Estimated by a model fitted to DFT

ML-DFT-HSE06 gives a Cu–Ga defect pair (Cu$_{\mathrm{i}}$–Ga$_{\mathrm{In}}$) in bixbyite In$_2$O$_3$ (Ia-3) a binding energy (positive if they attract) (Fermi level at mid-gap) of 0.46 eV.
ML-DFT-HSE06 predicts that Re on Zr's site next to Sr on Zr's site in monoclinic ZrO2 (P21/c) (remark: shallow levels aren't counted) has a transition level above valence band (0/-1) of 3.2 eV.